Estimates for ideal, clean interfaces

| Formula | Functional | Remark | Work of separation [J/m²] |
|---|---|---|---|
| orthorhombic ThS2(011) on a tetragonal CuBSe2(110) substrate | ML-predicted r²SCAN+rVV10 | - | 0.73 |
| tetragonal Ba4Sb2O(001) on an orthorhombic LaBO3(101) substrate | ML-predicted r²SCAN+rVV10 | - | 1.18 |
| hexagonal WC(10-10) on a cubic CsPbBr3(100) substrate | ML-predicted r²SCAN+rVV10 | this method failed a lab check: work of separation | 0.58 |
| hexagonal YSi2(10-10) on an oP10-CrB4(100) substrate | ML-predicted r²SCAN+rVV10 | - | 3.82 |